ML-r²SCAN predicts that MnCrHfO7 [P-3] has an energy change from FM to the most stable non-FM ordering of 0 meV per magnetic atom.
ML-HSE06+D3 gives Bi5CoAl3RbTe14 [P212121, no. 19] an energy change from FM to the most stable non-FM ordering of -4 meV per magnetic atom.
ML-r²SCAN predicts that Ga5Mn2V [P4/mmm, no. 123] has an energy change from FM to the most stable non-FM ordering of -15 meV per magnetic atom.
ML-HSE gives Rb3CrW4(PO4)8 [P1] an energy change from FM to the most stable non-FM ordering of -1 meV per magnetic atom.
ML-r2SCAN+rVV10 gives CoSc4S2 [R-3m, no. 166] an energy change from FM to the most stable non-FM ordering of -2 meV per magnetic atom.
ML-r²SCAN gives Au3NiLi3 [P-4m2, no. 115] an energy change from FM to the most stable non-FM ordering of -2 meV per magnetic atom.
ML-r²SCAN predicts that Mn3GeN2 [P-6m2, no. 187] has an energy change from FM to the most stable non-FM ordering of -132 meV per magnetic atom.
ML-HSE predicts that Sr6MgNiO8 [R-3] has an energy change from FM to the most stable non-FM ordering of 0 meV per magnetic atom.
ML-r²SCAN predicts that VTi2BiN4 [P2/c, no. 13] has an energy change from FM to the most stable non-FM ordering of -15 meV per magnetic atom.
ML-r²SCAN gives RhFe8Al4Mn3Ti4 [Pmma, no. 51] an energy change from FM to the most stable non-FM ordering of -13 meV per magnetic atom.
ML-r²SCAN gives GaNi8Fe4Si3 [Pm-3m, no. 221] an energy change from FM to the most stable non-FM ordering of 10 meV per magnetic atom.
ML-r²SCAN gives NiY2 [C2/m, no. 12] an energy change from FM to the most stable non-FM ordering of 0 meV per magnetic atom.